Surrogate-model predictions

[estimated r2SCAN+rVV10] P3121 Se(10-10) on Cmce P(010): work of separation = 0.27 J m-2
[estimated r2SCAN+rVV10] Cmcm CaTi2O4(001) on Pm-3m PdCu3(110): work of separation = 1.72 J m-2
[estimated r2SCAN+rVV10] tetragonal zinc tin phosphide (110)/tetragonal K2HgO2 (001) interface: work of separation = 0.34 J m-2
[estimated r2SCAN+rVV10] Fd-3m LuIr2(100) on P42/n Zr3Si(100): work of separation = 4.52 J m-2
[estimated r2SCAN+rVV10] La(111) on Si2N2O(010) (sinoite structure) (remark: this method failed its lab check): work of separation = 2.61 J m-2
[estimated r2SCAN+rVV10] F-43m CdS(110) on Cmce Ba2PdF6(100): work of separation = 0.69 J m-2
[estimated r2SCAN+rVV10] indium (101)/ilmenite-structured magnesium titanate (10−14) interface (remark: this method failed a lab check: a work of adhesion's change between two substrates): work of separation = 0.47 J m-2
[estimated r2SCAN+rVV10] orthorhombic iron diphosphide (101)/tetragonal strontium molybdate (001) interface: work of separation = 0.7 J m-2
[estimated r2SCAN+rVV10] fcc copper (110)/cubic cobalt(II) oxide (100) interface (remark: this method failed a lab check: work of separation): work of separation = 1.37 J m-2
[estimated r2SCAN+rVV10] Pm-3m Ti3AlN(110) on I4mm Pb2ZrTiO6(100) [perovskite (110)] (remark: this method failed a lab check: work of separation): work of separation = 3.26 J m-2
[estimated r2SCAN+rVV10] kagome CoSn (0001)/L12 NbRh3 (100) interface: work of separation = 4.75 J m-2
[estimated r2SCAN+rVV10] I4/m Nb5Se4(100) on Pm-3m LaSn3(110): work of separation = 0.93 J m-2
[estimated r2SCAN+rVV10] fluorite calcium fluoride (110)/tetragonal zinc germanium phosphide (110) interface: work of separation = 0.75 J m-2
[estimated r2SCAN+rVV10] trigonal tantalum hemicarbide (01-11)/cubic hafnium nitride (100) interface: work of separation = 2.97 J m-2
[estimated r2SCAN+rVV10] AlB2-type yttrium disilicide (10-11)/orthorhombic diniobium carbide (100) interface: work of separation = 2.81 J m-2
[estimated r2SCAN+rVV10] P63/mmc Ti(0001) on P4/nmm LaOF(100) (remark: this method failed a lab check: work of separation): work of separation = 1.55 J m-2